Sample: Pd3CeSi. Known ML-estimated melting point: 1400 kelvins.